However they are worded, all statements below give machine-learned estimates of the named method's results, not calculations or measurements. Some random noise has been added.

The complex binding energy (positive means attraction) for neutral pair from neutral constituents for a Be_Y-V_O pair in C-type yttrium sesquioxide, according to ML-estimated HSE06, is 4.8 eV.
The ML-estimated HSE06 functional places the binding energy (positive if they attract) (between neutral defects) for bismuth replacing antimony neighboring tantalum replacing gallium (Bi(Sb)–Ta(Ga)) in zinc-blende GaSb at about 0.7 eV.
The entry for a Ba–Pt defect pair (Ba_W–Ptᵢ) in 2H-tungsten(IV) selenide records the ML-estimated HSE06 E_b (positive if bound) for neutral pair from neutral constituents as 1.9 eV.
[ML-estimated HSE06] The association energy (energy released on pairing, with all species neutral) for Pd at a site normally held by Mo in the first coordination shell of an extra Hf atom on the monolayer in single-layer MoSe₂ is 3.37 eV.
ML-estimated HSE06 Eb (neutral pair from neutral constituents, isolated defects minus complex) for an As–Na defect pair (As_O–Na_Cu) in Cu₂O (No. 224): -0.04 eV.
According to ML-estimated HSE06, the complex binding energy (neutral pair from neutral constituents, positive if bound) for the complex formed by Cr in an interstitial position and W in an interstitial position in ZnSe (zinc(II) selenide) equals 2.83 eV.
If you need the binding energy (positive if they attract) (between neutral defects) for the Te–Si complex (Te(O)–Si(O)) in A-La₂O₃, ML-estimated HSE06 gives about -0.5 eV.
Entry for an Ag–Ta defect pair (Ag_i–Ta_i) in θ-aluminum(III) oxide: ML-estimated HSE06 binding energy (positive if they attract) (between neutral defects) = about -0.1 eV.
Turning to the (Sc<sub>i</sub>–As<sub>Ge</sub>) defect complex in tetragonal germanium dioxide, the ML-estimated HSE06 E<sub>b</sub> (neutral defects, energy released on pairing) amounts to 1.01 eV.
We consider the nearest-neighbour configuration of one Fe atom adsorbed on the sheet and an extra Nb atom on the monolayer in single-layer WS₂, for which the ML-estimated HSE06 neutral-pair binding energy is about 3.4 eV.
Modelling Mn on Hf's site next to Te on O's site in HfSiO4 (I41/amd) with ML-estimated HSE06, one finds that the binding energy (positive if they attract) (between neutral defects) is 2.9 eV.
For an adsorbed N atom next to the Ge-on-Te substitution in single-layer MoTe₂, we find the ML-estimated HSE06 pairing energy (isolated neutral defects minus neutral pair, positive if bound) to be 0.80 eV.
Our ML-estimated HSE06 estimate of the E_bind (neutral defects, positive means attraction) for the Ru–Pd complex (Ru_W–Pd_W) in 2H-WS2 (P6_3/mmc) is 1.08 eV.
